The following values are all machine-learning estimates of the named functional's results, rather than calculations or measurements. Some random noise has been added.

With ML-HSE06, the pairwise binding energy for the 1NN complex of the Hf-on-Si substitution with a single Au interstitial in SiGe, ordered as zinc blende (the real alloy is random) (remark: all defects neutral) is about 2.8 eV.
Estimated complex binding energy (sum of the two neutral formation energies minus that of the neutral pair) for monolayer MoS2 with the V_Mo defect sitting right next to an adsorbed Sc atom (ML-HSE06): 6.48 eV.
Result for the Ni_i defect and the Sb_O substitutional defect in adjacent positions in the SrTiO3 lattice, ML-HSE06 level, neutral-pair binding energy: 2.58 eV.
Within ML-r2SCAN, the bulk-to-interface transfer energy (dopant energy at the best interface site minus that in the semiconductor) for one Bi atom in place of a host Si atom at the interface of Pd on Si(110) (remark: an idealized interface) comes to about -1.9 eV.
In the case of the Bi_O substitutional defect in the first coordination shell of a single Be atom replacing La in hexagonal La2O3, the neutral-state binding energy from ML-HSE06 is 3.2 eV.
ML-HSE06 defect-pair binding energy (all species neutral, positive for attraction) for the H-on-Se substitution and an added Na atom on top of the layer on neighbouring sites in monolayer MoSe2: about 1.7 eV.
Going by ML-r2SCAN, the interfacial segregation energy for the Sb (arsenic type)/SiGe(001) heterointerface hosting one O atom in an interstitial position (remark: an idealized interface) should be -0.21 eV.
Estimated attachment energy (one extra neutral interstitial joining a neutral cluster, positive if bound) for the Ru interstitial bound to the GaV complex in silicon (ML-HSE06): 3.8 eV.
